* amorphous 98.5SiO2–1.5Al2O3 (mol%): ML-r²SCAN (remark: a learned potential made the glass) formation energy -2.92 eV/atom
* amorphous Pd32Si29Y19Sr20 oxide: ML-r²SCAN (remark: a learned potential made the glass) formation energy -2.69 eV/atom
* amorphous 57.3MgO–28Al2O3–5.3Ta2O5–9.3SiO2 (mol%): ML-r²SCAN (remark: a learned potential made the glass) formation energy -3.00 eV/atom
* a-As7Ga4S61Te28: ML-r2SCAN+D3 (remark: a learned potential made the glass) formation energy 0.01 eV/atom
* a-As31Ge14Te55: ML-r2SCAN+D3 (remark: a learned potential made the glass) formation energy 0.10 eV/atom
* amorphous Si42Y40La18 oxynitride with 11% N: ML-r²SCAN (remark: a learned potential made the glass) formation energy -3.23 eV/atom
* a-Si0.62Sc0.27Ti0.07Ta0.04O1.002N0.589: ML-r²SCAN (remark: a learned potential made the glass) formation energy -2.37 eV/atom
* amorphous Si55Sr28Ta17 oxide: ML-r²SCAN (remark: a learned potential made the glass) formation energy -3.06 eV/atom
* amorphous Si85Al10Y5 oxide: ML-r²SCAN (remark: a learned potential made the glass) formation energy -2.96 eV/atom
* amorphous 54.2TiO2–41.7SiO2–4.2Ta2O5 (mol%): ML-r²SCAN (remark: a learned potential made the glass) formation energy -2.93 eV/atom
* amorphous 50.4Ta2O5–49.6SiO2 (mol%): ML-r²SCAN (remark: a learned potential made the glass) formation energy -2.92 eV/atom
* a-Ge30Al8Se62: ML-r2SCAN+D3 (remark: a learned potential made the glass) formation energy -0.30 eV/atom